Estimates, from a fitted model

For each compound: ML-estimated formation enthalpy per atom [eV atom⁻¹]; ML-estimated T_m [kelvins]; ML-estimated shear modulus [GPa]
osmium(IV) bromide | -0.31 503 7.4
LaSmCu2Au2 | -0.55 1291 22.5
Li14.778Cu1.642Si4 | -0.21 985 26.0
Ga$_7$As$_4$P$_3$ | -0.47 1448 50
K6Na3Yb3Pb2Cl22 | -2.2 876 10.1
Cs$_4$CdBr$_6$ | -1.9 844 6.3
Na$_3$WAs$_3$ | -0.36 928 12.6
Li$_3$MoN$_3$ | -0.70 1212 39.4